Properties predicted by machine learning (not first-principles results)

1. Zr₅Ge₃/ZnO(0001): ML-r2SCAN meta-GGA specific interfacial energy -2.73 J/m2
2. LaTe/CdS(0001): ML-r2SCAN meta-GGA specific interfacial energy -1.14 J/m2
3. Ni₂Ga₃/AlGaN₂(0001): ML-r2SCAN meta-GGA specific interfacial energy 1.71 J/m2
4. MgLa/AlGaN₂(101̄0): ML-r2SCAN meta-GGA specific interfacial energy -0.43 J/m2
5. NiGe/In₂AsP(001): ML-r2SCAN meta-GGA specific interfacial energy 0.99 J/m2
6. Pt₇Cu/Si(001): ML-r2SCAN meta-GGA specific interfacial energy -3.19 J/m2
7. Ir₂Si/AlN(0001): ML-r2SCAN meta-GGA specific interfacial energy 1.84 J/m2
8. Ta2C on InGaP2(001): ML-r2SCAN meta-GGA specific interfacial energy 0.80 J/m2
9. Ti₃Ga/3C-SiC(110): ML-r2SCAN meta-GGA specific interfacial energy 1.15 J/m2
10. C₄₉-TiSi₂/β-Ga₂O₃(100): ML-r2SCAN meta-GGA specific interfacial energy -1.55 J/m2
11. Sc₅Sn₃/In₂AsP(001): ML-r2SCAN meta-GGA specific interfacial energy -0.93 J/m2
12. OsO₂/6H-SiC(0001̄): ML-r2SCAN meta-GGA specific interfacial energy -3.12 J/m2
13. LaC₂/GaN(0001̄): ML-r2SCAN meta-GGA specific interfacial energy 0.56 J/m2
14. MoNi4 on Si(110), with segregated S: ML-r2SCAN meta-GGA specific interfacial energy -0.65 J/m2
15. Pd₂Ge/InAs(001): ML-r2SCAN meta-GGA specific interfacial energy 0.80 J/m2
16. Er₃Si₅/InGaAs₂(110): ML-r2SCAN meta-GGA specific interfacial energy -0.05 J/m2
17. EuSi₂/β-Ga₂O₃(100): ML-r2SCAN meta-GGA specific interfacial energy -2.69 J/m2
18. PdSn₄/InGaP₂(001): ML-r2SCAN meta-GGA specific interfacial energy 0.57 J/m2
19. V₂C/GaSb(001): ML-r2SCAN meta-GGA specific interfacial energy 1.50 J/m2
20. CuZn/AlN(0001): ML-r2SCAN meta-GGA specific interfacial energy 1.94 J/m2
21. LaZn on H-terminated diamond(111): ML-r2SCAN meta-GGA specific interfacial energy -0.25 J/m2
22. Ni₃B/AlGaAs₂(001): ML-r2SCAN meta-GGA specific interfacial energy 1.16 J/m2
23. ScP on InAlAs2(110): ML-r2SCAN meta-GGA specific interfacial energy 0.67 J/m2
24. K/6H-SiC(0001̄): ML-r2SCAN meta-GGA specific interfacial energy 2.20 J/m2
25. Li/ZnO(0001): ML-r2SCAN meta-GGA specific interfacial energy -6.66 J/m2
26. V₃Rh/InGaP₂(001): ML-r2SCAN meta-GGA specific interfacial energy 0.24 J/m2
27. K on O-terminated diamond(110): ML-r2SCAN meta-GGA specific interfacial energy 0.47 J/m2
28. Nb₅Sb₄/Ge(111): ML-r2SCAN meta-GGA specific interfacial energy 0.83 J/m2
29. TiCu/diamond(111): ML-r2SCAN meta-GGA specific interfacial energy 2.09 J/m2
30. GdB₆/6H-SiC(0001): ML-r2SCAN meta-GGA specific interfacial energy 2.25 J/m2
31. VB₂/AlGaAs₂(001): ML-r2SCAN meta-GGA specific interfacial energy 1.88 J/m2
32. ErH₂/ZnTe(001): ML-r2SCAN meta-GGA specific interfacial energy -0.15 J/m2